compound & symmetry & theory & charge-current spin polarization P_j [%] \\
\hline
monoclinic NiCuRb4 & C2/m & ML-r2SCAN meta-GGA & 6 \\
rhombohedral Mo4O9F3 & R3 & ML-r2SCAN meta-GGA & 30 \\
orthorhombic CoAl3 & Pmm2 & ML-r2SCAN meta-GGA & 22 \\
orthorhombic V2Ga9P3Rh21 & Amm2 & ML-r2SCAN meta-GGA & -2 \\
TiCr3Rh12 & P4/mmm & ML-r2SCAN meta-GGA & 0 \\
Bi2VS6 & P21/c & ML-r2SCAN meta-GGA & 82 \\
V2RhGe & P21/m & ML-r2SCAN meta-GGA & -2 \\
trigonal MgMn3Ru3Si4 & P3m1 & ML-r2SCAN meta-GGA & 12 \\
trigonal TiVCoZn & P3m1 & ML-r2SCAN meta-GGA & 14 \\
BaTiCuAs2 & I-4m2 & ML-r2SCAN meta-GGA & 80 \\
tetragonal Ni4AgSn2PtO11 & P4/mmm & ML-r2SCAN+U & 97 \\
trigonal Mg8Fe9Sb4Pt27 & P-3m1 & ML-r2SCAN meta-GGA & 33 \\
EuH2 & P63/mmc & ML-r2SCAN meta-GGA & 92 \\
rhombohedral Co2Te2Se & R-3m & ML-r2SCAN+rVV10 & 24 \\
Hf6CoMg2 & P-62m & ML-r2SCAN meta-GGA & 8 \\
cubic ScNiIrAl & F-43m & ML-r2SCAN meta-GGA & 25 \\
orthorhombic Ba16SrMg3Ru8 & Ima2 & ML-r2SCAN meta-GGA & -2 \\
trigonal Ba5ThRu4O15 & P3m1 & ML-r2SCAN meta-GGA & -87 \\
orthorhombic V19Ga3Bi5Mo2Au3I2 & Cmmm & ML-r2SCAN meta-GGA & -1 \\
orthorhombic FeNi5Ir6 & Immm & ML-r2SCAN meta-GGA & -2 \\
tetragonal Ti4MoAl3 & P4/mmm & ML-r2SCAN meta-GGA & 1 \\
orthorhombic Cr2Ni5Ru & Immm & ML-r2SCAN meta-GGA & 10 \\
hexagonal CrBa4B & P6/mmm & ML-r2SCAN meta-GGA & -4 \\
hexagonal La6MnAs2 & P-62m & ML-r2SCAN+rVV10 & 5 \\